Estimates, from a fitted model

ML-estimated specific resistance [μΩ-cm]
Zr9Ti4Ni: 136
NaHf2CoGeC2: 69
HfZrTaVC4: 108
ErAuGa: 57
RbTi2O: 105
Y3AsGa (Pm-3m): 64
LiIn2Rh: 13.0
Ce0.6Y0.4: 111
Ce3MnB7: 112
BiV2: 176
Nd0.96Eu0.04NiO3: 474
Ca2GaGe2: 72
Sr2Pr(CuO2)4 (Cmmm): 170
Ge2Ni3S2 (R-3m): 49.1
BaAgGe: 116
B2Ir5Sr2 (R-3m): 62
Co2MnSn0.09Sb0.91: 29.7
AsMnNd: 223
Pt16Ge5Sb (P-1): 139
BaRb: 51
Tb2Mg2Pb: 69
Ca3As: 56
CaGe2Ni4: 64
SnAgAl3: 15.8